# Surrogate-model predictions (not calculations)

La2AuScTe5 (space group Cmc21, #36), temperature: 300 by ML-r2SCAN meta-GGA -> κL (avg., isotopically pure, 300 K, r2SCAN-BTE) 0.87 W/(m K)
Mo3Ir on amorphous HfO2 by ML-r2SCAN meta-GGA (remark: a learned potential made the glass; this method failed a lab check) -> effective work function 3.98 eV
ZnZrO3 (space group R-3), (21-34) surface by an ML model of the study of adsorption in HSE06 (starting from r2SCAN's structures) -> N adsorption energy (HSE06) 2.53 eV
Sc2VPO8 (space group P21/m, #11), O vacancy, in the growth regime where the defect forms most readily by ML-r2SCAN with HSE06 band edges (remark: further charges may be stable) -> formation energy with the Fermi level at midgap 1.07 eV
Pd(111) on top of Ta2Si(101) by ML-r2SCAN+rVV10 (remark: this method failed a lab check) -> interface separation energy 4.88 J/m^2
MgZn7Sn16O40(100) surface (space group Fmm2, #42) by ML-r2SCAN meta-GGA -> surface energy γ 1.16 J/m^2
ScOBr (space group Pmmn) by ML-r2SCAN meta-GGA (remark: without LO-TO splitting) -> ω_max(Γ) 575 cm-1
CdSe (space group P63mc, #186), F incorporated on the Se sublattice by ML-r2SCAN+rVV10 with HSE06 band edges (remark: further charges may be stable) -> (+1/0) CTL above the VBM 1.55 eV
a-TiSrO3/4H-SiC heterojunction by ML-r2SCAN with hybrid band edges (remark: a learned potential made the glass; this method failed a lab check) -> CBO (insulator relative to the semiconductor) 0.04 eV
Si–Sr–Y–O glass (19.3 at.% Si, 16.1 at.% Sr, 3.9 at.% Y and 60.6 at.% O) by an ML model of a learned potential -> mass density 3.62 g/cm^3
Al3Sc(111) on top of MgTiO3(10−14) by ML-r2SCAN+rVV10 (remark: this method failed a lab check) -> interface separation energy 1.14 J/m^2
Al2W3N6 (space group P6322, #182), C incorporated on the N sublattice, in the growth regime where the defect forms most readily by ML-r2SCAN with HSE06 band edges (remark: further charges may be stable) -> formation energy with the Fermi level at midgap 0.23 eV
cubic Li2S(111)/zinc-blende ZnTe(100) by ML-r2SCAN+rVV10 (remark: this method failed a lab check) -> work of separation per unit area 0.52 J/m^2
BiThO (space group P4/nmm, #129) by ML-r2SCAN+rVV10 -> shear modulus of elasticity 42.0 GPa
KCu4AsTe4 (space group P21, #4), As-on-Cu antisite defect by ML-HSE06 hybrid DFT (remark: further charges may be stable) -> (+1/0) CTL above the VBM 0.30 eV
Sr5Ge7 (space group I4/m, #87) by ML-r2SCAN meta-GGA -> enthalpy of formation -0.61 eV atom⁻¹
Bi2Mg7O10 (space group P21, #4) by ML-r2SCAN+U -> predicted band-gap energy 1.81 eV
B22P3SeS3 (space group P-3m1, #164) by ML-r2SCAN+rVV10 -> predicted band-gap energy 2.60 eV
Ni2RuSi (space group P4/mmm) by ML-r2SCAN meta-GGA -> bulk modulus K 249 GPa
film of tetragonal Si3Ge(110) [diamond structure (100)] on SnSe(100) [Pnma] by ML-r2SCAN+rVV10 with HSE06 band edges -> valence-band offset (film minus the substrate) 0.22 eV
Li3Cd2TaN4 (space group Pnnm), at 300 K by ML-r2SCAN meta-GGA -> κL (isotopically pure) 4.8 W/(m K)
Ba9Cd3P8 (space group I41/acd, #142) by ML-r2SCAN+rVV10 -> predicted band-gap energy 0.92 eV
Rh(110)/monolayer SnSe2 contact by ML-r2SCAN+rVV10 with HSE06 band edges (remark: this method failed a lab check) -> electron barrier height 0.26 eV
CaV2O6 (space group C2/m, #12), Li incorporated on the Ca sublattice by ML-DD-RSH-CAM (remark: further charges may be stable) -> (0/−1) CTL above the VBM 1.94 eV
Ga6GeSi4Se5 (space group C2) by ML-HSE06 hybrid DFT -> predicted band-gap energy 1.75 eV
C15H15N5O4 (space group P-1) by ML-r2SCAN+rVV10 -> hole effective mass mp* 9.7 mₑ
GeTeS glass (atomic ratio Ge:Te:S = 47:25:28) by ML-r2SCAN meta-GGA (remark: a learned potential made the glass) -> DC dielectric constant 23.5
CoGa3 on AlP(001) by ML-r2SCAN with HSE06 band edges (remark: this method failed a lab check) -> electron barrier height 0.65 eV
monolayer ZrS2 on Ni(111) by ML-r2SCAN+rVV10 with HSE06 band edges (remark: this method failed a lab check) -> electron barrier height 0.47 eV
Na5ReO6(11-1) surface (space group C2/m, #12), from the bulk band edges by ML-r2SCAN+rVV10 -> VBM depth below vacuum 4.57 eV
W–Zn–La–O glass (17.2 at.% W, 10.8 at.% Zn, 3.8 at.% La and 68.2 at.% O) by ML-r2SCAN meta-GGA (remark: a learned potential made the glass) -> DC dielectric constant 12.3
amorphous Ti26Ni33Si37C4 by ML-r2SCAN meta-GGA (remark: a learned potential made the glass) -> mass density 5.59 g/cm^3